Values estimated by a neural network for real and hypothetical materials (not calculations)

When amorphous Sn90Mo10 oxide is calculated with ML-r2SCAN (remark: a learned potential made the glass), the total dielectric constant (electronic + ionic) is 14.9. When the dilute limit of Y doping in bcc Cu is calculated with ML-r2SCAN, the ΔH_sol (elemental solute reference) is 1.03 eV.